Wherever a method is named below, the value is a machine-learned estimate of what it would give, not a calculation or measurement. Some random noise has been added.

[surrogate HSE06] The stepwise interstitial binding energy for the vacancy-centred Sb2V cluster in germanium after capturing the Li interstitial (remark: all defects neutral) is 1.3 eV.
Surrogate HSE06 neutral-state binding energy for an interstitial W atom immediately neighbouring O at a site normally held by Si in SiGe (F-43m): 2.11 eV.
If you need the segregation energy (minimum dopant energy over interface sites minus its energy within the semiconductor) for one Nb atom in an interstitial position at the boundary between Si(110) and a film of ZrC (remark: an idealized interface), surrogate r2SCAN gives about -2.14 eV.
Modelling the nearest-neighbour pair of Te substituting for O and a single Co interstitial in bixbyite Y2O3 with surrogate HSE06, one finds that the binding energy (neutral pair relative to its separate neutral parts, positive if bound) is 0.5 eV.
Checked the surrogate r2SCAN work of adhesion (energy per area to part the interface into relaxed surfaces, leaving the impurity where the energy is lower) for RuAl(110)/W2C(111) (ζ-Fe2N structure) with an amount of B equivalent to 0.17 ML between film and substrate (remark: not checked against measurements) and got 3.4 J/m².
In the surrogate r2SCAN description of Au(111) deposited over 5.5 S atoms per square nanometre on Mo-ended rhombohedral MoB2-type MoB2(0001) (remark: not checked against measurements), the work of adhesion (energy per area to part the interface into relaxed surfaces, leaving the impurity where the energy is lower) is 0.5 J/m².
Checked the surrogate HSE06 attachment energy (one extra neutral interstitial joining a neutral cluster, positive if bound) for the defect in Si (Fd-3m) made by adding an extra Ag atom between lattice sites to a cluster of four Al substituted next to a vacancy and got 2.9 eV.
